Output of a DFT surrogate for possibly hypothetical materials:

* MgF2(101)/ZnWO4(010) interface: ML-r²SCAN+rVV10 (remark: this method failed a lab check) work of separation 0.75 J/m²
* amorphous S69Ta16Sc15 oxide: an ML model of a learned potential density 3.60 g/cm³
* Ti0.3Nb0.29Zr0.24B0.17O2.06 glass: ML-r²SCAN+rVV10 (remark: a learned potential made the glass) Young's modulus 97 GPa
* NaAuSe4 (space group Cmc21, #36): ML-r2SCAN meta-GGA electronic permittivity by r2SCAN 9.0